Sc2C3N6 in #111 | ML-r²SCAN | predicted band gap: 2.95 eV